Estimates for ideal, clean interfaces

Compound  Functional  Work of separation (WoS) [J m⁻²]
TiSi2 (001) [Fddd] covered by monoclinic TaAs2 (20-1)  ML-predicted r2SCAN+rVV10  2.3
tetragonal Ba2ZnN2 (001) covered by cubic Cu3TaTe4 (100)  ML-predicted r2SCAN+rVV10  1.1